Estimates, from a fitted model

Example 2.3. CoLa₂O₆Sc has an ML-estimated high-frequency dielectric constant of 4.5.
Just to confirm, the room-temperature ML-estimated high-frequency dielectric constant of NiTa₂Te₅ is 20.6.